Estimates for ideal, clean interfaces

| compound | functional | remark | work of separation [J m⁻²] |
|---|---|---|---|
| C15 NdPt2(100) deposited on cubic BaO(100) | ML-r²SCAN+rVV10 | this method failed a lab check: work of separation | 1.55 |
| orthorhombic CoB(110) deposited on tetragonal CoPt(001) | ML-r²SCAN+rVV10 | - | 4.27 |
| P6/mmm SrPd5(10-10) on Pmc21 InGaN2(100) [wurtzite (11-20)] | ML-r²SCAN+rVV10 | this method failed a lab check: work of separation | 2.34 |
| tetragonal MoSi2(101) deposited on rhombohedral LiNbO3(11-20) | ML-r²SCAN+rVV10 | this method failed a lab check: work of separation | 1.56 |
| I41/amd MoB(001) on P42/mnm MgSb2O6(100) | ML-r²SCAN+rVV10 | this method failed a lab check: work of separation | 2.14 |
| hexagonal Pm(0001) deposited on matlockite-type PbBrF(001) | ML-r²SCAN+rVV10 | this method failed a lab check: work of separation | 1.45 |
| tetragonal CuAl2(110) deposited on rhombohedral CdCN2(11-20) | ML-r²SCAN+rVV10 | this method failed a lab check: work of separation | 1.24 |
| Sr(111)/zircon-structured YPO4(100) interface | ML-r²SCAN+rVV10 | this method failed a lab check: a work of adhesion's change between two substrates | 0.98 |